ML-r²SCAN predicts that orthorhombic Zr8GaCo14C17 (space group Imm2, #44) has a Drude plasma frequency of 1.60 eV.

ML-r²SCAN predicts that rhombohedral Sr2Al2Zn2FeNi2 (space group R-3m, #166) has a Drude plasma frequency of 2.85 eV.

ML-r²SCAN predicts that tetragonal Ti4Fe (space group I4/m, #87) has a Drude plasma frequency of 3.16 eV.

ML-r²SCAN gives Nb2C (space group P-31m) a Drude plasma frequency of 3.14 eV.

ML-r2SCAN+rVV10 predicts that tetragonal Ta6NiBi6O4 (space group I-4, #82) has a Drude plasma frequency of 2.46 eV.

ML-r2SCAN+rVV10 gives La3Pd3Ca4 (space group I-43d) a Drude plasma frequency of 1.64 eV.

ML-r²SCAN predicts that orthorhombic Y16Ga6Co6Rh6Au3 (space group Immm, #71) has a Drude plasma frequency of 1.88 eV.

ML-r²SCAN predicts that YTa9Re6Ni2Bi (space group I4mm) has a Drude plasma frequency of 2.72 eV.

ML-r²SCAN predicts that tetragonal LaCuGa3 (space group I-4m2, #119) has a Drude plasma frequency of 4.63 eV.

ML-r²SCAN predicts that cubic Ni2SnAu (space group Fm-3m, #225) has a Drude plasma frequency of 6.83 eV.

ML-r²SCAN gives monoclinic La8ZnAu2 (space group C2/m, #12) a Drude plasma frequency of 2.36 eV.

ML-r²SCAN predicts that Mn4Ni9Hg6 (space group P4/m) has a Drude plasma frequency of 4.52 eV.